Surrogate-model predictions

We ran surrogate r2SCAN+rVV10 on a cubic C(100)/β-Lu2Si2O7(110) junction and found that its work of separation is 1.2 J/m².